Estimates for ideal, clean interfaces

[ML-r²SCAN+rVV10] orthorhombic BaAg2 (112)/cubic TiN (100) interface: W_sep = 1.04 J/m²
[ML-r²SCAN+rVV10] rhombohedral RbLaO2 (10-14)/hexagonal WSe2 (0001) interface: W_sep = 0.47 J/m²
[ML-r²SCAN+rVV10] tetragonal CdGeAs2 (100)/orthorhombic Sr3Sn2O7 (100) interface: W_sep = 0.64 J/m²
[ML-r²SCAN+rVV10] fcc Pt (110)/rock-salt TbAs (100) interface: W_sep = 3.32 J/m²
[ML-r²SCAN+rVV10] I4/mmm Sr3Ti2O7(001) on F-43m LiAlSi(100): W_sep = 1.46 J/m²
[ML-r²SCAN+rVV10] hexagonal AlB2 (10-11)/trigonal Sc2C (0001) interface: W_sep = 3.16 J/m²
[ML-r²SCAN+rVV10] monoclinic Te2O5 (001)/hexagonal Na3Sb (0001) interface: W_sep = 1.47 J/m²
[ML-r²SCAN+rVV10] hexagonal Ti2AlC (0001)/cubic AuZn (111) interface: W_sep = 3.62 J/m²